compound  symmetry  system  functional  remark  result
CoAl(110) on ZrO2(111) (baddeleyite structure)  -  -  ML-r2SCAN+rVV10 with HSE06 band edges  -  φBn 1.34 eV
largely disordered LaW on top of Al2O3  -  -  ML-r²SCAN  a learned potential made the glass  ideal work of separation with unrelaxed surfaces 3.49 J/m^2
barium calcium sulfide (BaCa3S4)  P63/mmc, No. 194  at a temperature of 300 K  ML-r2SCAN+rVV10  -  κ_lat without phonon-isotope scattering 5.6 W/(m·K)
Fd-3m TiW(100) [bcc (100)] on Fm-3m BaS(100)  -  -  ML-r2SCAN+rVV10 with HSE06 band edges  this method failed a lab check  φBn 0.15 eV
amorphous Hf61In21Zn13Ga5 oxide  -  -  ML-r²SCAN  a learned potential made the glass  static k value 17.8
TaO2.14As0.24/MoS2 monolayer gate stack  -  -  ML-r2SCAN with hybrid band edges  a learned potential made the glass; this method failed a lab check  conduction band offset (barrier for electrons) 1.12 eV
In0.25Ga0.75As0.3125Sb0.6875/AlGaSb (Al fraction 0.375) interface, coherently strained to (001)-oriented InAs  -  -  ML-HSE06 with spin–orbit coupling  this method failed a lab check  valence band offset Ev(In0.25Ga0.75As0.3125Sb0.6875) − Ev(Al0.375Ga0.625Sb) 0.04 eV
Cs4Sr3Ti2Si2O13  P-4m2, No. 115  -  ML-r²SCAN  -  ΔEf -2.95 eV per atom